Estimated by a model fitted to DFT

crystal & functional & work of separation [J/m²] \\
\hline
film of cubic CoSi$_{2}$(110) on Cu3Au-type HfIr$_{3}$(111) & estimated r²SCAN+rVV10 & 4.61 \\